Compound  Functional  Remark  Bond length (mean) [Å]
Ti0.84Ba0.12Bi0.04O1.86 glass  ML-r2SCAN+rVV10  a learned potential made the glass  2.127
amorphous As19Ge6Te63Se12  ML-r2SCAN+rVV10  a learned potential made the glass  2.664
Nb0.6Ti0.4O2.3 glass  ML-r2SCAN+rVV10  a learned potential made the glass  1.950
La0.52Si0.45B0.03O1.725 glass  ML-r2SCAN+rVV10  a learned potential made the glass  2.223
Sn0.49P0.29Ti0.17B0.05O2.12 glass  ML-r2SCAN+rVV10  a learned potential made the glass  1.896
amorphous Ta61Si30Al9 oxide  ML-r2SCAN+rVV10  a learned potential made the glass  1.844
amorphous Co80H20 at 2.661 g/cm³  ML-r2SCAN+rVV10  a learned potential made the glass  2.161
Co71La4Y25 glass  ML-r2SCAN  a learned potential made the glass  2.834
Ge30S36Si34 glass  ML-r2SCAN+rVV10  a learned potential made the glass  2.311
Fe72Ti28 glass  ML-r2SCAN  a learned potential made the glass  2.667
Zn0.49In0.23Ga0.17W0.11O1.42 glass  ML-r2SCAN+rVV10  a learned potential made the glass  2.001
H22Zr78 glass (mass density 1.964 g cm⁻³)  ML-r2SCAN+rVV10  a learned potential made the glass  2.710
Si0.49B0.36Zr0.15O1.82 glass  ML-r2SCAN+rVV10  a learned potential made the glass  1.636
YMgOxNy glass (Y:Mg = 52:48, O:N = 61:39)  ML-r2SCAN+rVV10  a learned potential made the glass  2.225
Sn0.39Al0.31In0.3O1.695 glass  ML-r2SCAN+rVV10  a learned potential made the glass  2.027
Si0.67Sr0.2B0.13O1.735 glass  ML-r2SCAN+rVV10  a learned potential made the glass  1.894
Si0.35Zr0.31B0.19Sr0.15O1.755 glass  ML-r2SCAN+rVV10  a learned potential made the glass  2.002
Nb0.44La0.31Zr0.16Y0.09O2.02 glass  ML-r2SCAN+rVV10  a learned potential made the glass  2.225
amorphous La82C18 oxide  ML-r2SCAN+rVV10  a learned potential made the glass  2.391
amorphous Sn42Ge30S28 oxide  ML-r2SCAN+rVV10  a learned potential made the glass  1.873
AlSiOxNy glass (Al:Si = 68:32, O:N = 50:50)  ML-r2SCAN+rVV10  a learned potential made the glass  1.806
Zn0.56Ta0.25Sn0.19O1.565 glass  ML-r2SCAN+rVV10  a learned potential made the glass  2.008
Ge0.81Sc0.19O1.905 glass  ML-r2SCAN+rVV10  a learned potential made the glass  1.842
Y0.74Bi0.17Hf0.09O1.545 glass  ML-r2SCAN+rVV10  a learned potential made the glass  2.271
amorphous Si34Mg29Sr24Ba13 oxynitride with 18% N  ML-r2SCAN+rVV10  a learned potential made the glass  2.253
amorphous B49Si19Se32  ML-r2SCAN+rVV10  a learned potential made the glass  2.112
B0.73Si0.21Y0.06O1.605 glass  ML-r2SCAN+rVV10  a learned potential made the glass  1.531
H21In44N35 glass (mass density 2.491 g cm⁻³)  ML-r2SCAN+rVV10  a learned potential made the glass  2.152
Ge22In21S57 glass  ML-r2SCAN+rVV10  a learned potential made the glass  2.461
Al0.53Ti0.25Ta0.22O1.845 glass  ML-r2SCAN+rVV10  a learned potential made the glass  1.885
Ta0.63Ti0.18Si0.14Hf0.05O2.315 glass  ML-r2SCAN+rVV10  a learned potential made the glass  1.918
amorphous Zr57Hf35Al8 oxynitride with 22% N  ML-r2SCAN+rVV10  a learned potential made the glass  2.120